Predictions of a model fitted to DFT for possibly hypothetical materials (not calculations).

When amorphous In49Zn19Sn18Ga14 oxide is calculated with ML-r2SCAN+rVV10 (remark: a learned potential made the glass), the formation energy E_f is -1.77 eV atom⁻¹.
We ran ML-r²SCAN on Fe₀.₆Ti₀.₁₇Mo₀.₁₇W₀.₀₆ glass (remark: a learned potential made the glass) and found that its formation energy E_f is 0.18 eV atom⁻¹.
When amorphous Ta78W16Ti6 oxide is calculated with ML-r2SCAN+rVV10 (remark: a learned potential made the glass), the formation energy E_f is -2.90 eV atom⁻¹.
We ran ML-r2SCAN+rVV10 on Te₀.₆Se₀.₂₃Si₀.₁₇ glass (remark: a learned potential made the glass) and found that its formation energy E_f is -0.04 eV atom⁻¹.
When amorphous Ta75La16Si9 oxide is calculated with ML-r2SCAN+rVV10 (remark: a learned potential made the glass), the formation energy E_f is -3.15 eV atom⁻¹.
We ran ML-r2SCAN+rVV10 on amorphous Ti57Si43 oxide (remark: a learned potential made the glass) and found that its formation energy E_f is -3.12 eV atom⁻¹.
We ran ML-r2SCAN+rVV10 on Zn₀.₅₇Ge₀.₂₉In₀.₁₄O₁.₃₆ glass (remark: a learned potential made the glass) and found that its formation energy E_f is -1.67 eV atom⁻¹.
We ran ML-r2SCAN+rVV10 on Sn₀.₅₁Si₀.₃Zn₀.₁₁In₀.₀₈O₁.₈₅ glass (remark: a learned potential made the glass) and found that its formation energy E_f is -2.08 eV atom⁻¹.
When amorphous Si76Mg15Ti9 oxide is calculated with ML-r2SCAN+rVV10 (remark: a learned potential made the glass), the formation energy E_f is -2.97 eV atom⁻¹.
When amorphous Al51B32Na10Sr7 oxide is calculated with ML-r2SCAN+rVV10 (remark: a learned potential made the glass), the formation energy E_f is -2.96 eV atom⁻¹.
When S₀.₈₇La₀.₀₉P₀.₀₄ glass is calculated with ML-r2SCAN+rVV10 (remark: a learned potential made the glass), the formation energy E_f is -0.27 eV atom⁻¹.
When W₀.₆₃Cu₀.₂₄Fe₀.₁₃ glass is calculated with ML-r²SCAN (remark: a learned potential made the glass), the formation energy E_f is 0.42 eV atom⁻¹.
We ran ML-r2SCAN+rVV10 on P₀.₇₁B₀.₂₉O₂.₂₁ glass (remark: a learned potential made the glass) and found that its formation energy E_f is -2.31 eV atom⁻¹.
When amorphous Ca48Mg52 is calculated with ML-r²SCAN (remark: a learned potential made the glass), the formation energy E_f is 0.00 eV atom⁻¹.
We ran ML-r2SCAN+rVV10 on Al₀.₄₄Hf₀.₃₃La₀.₂₃O₁.₆₆ glass (remark: a learned potential made the glass) and found that its formation energy E_f is -3.55 eV atom⁻¹.
When Ge₀.₅₁Se₀.₂₅Pb₀.₂₄ glass is calculated with ML-r2SCAN+rVV10 (remark: a learned potential made the glass), the formation energy E_f is -0.08 eV atom⁻¹.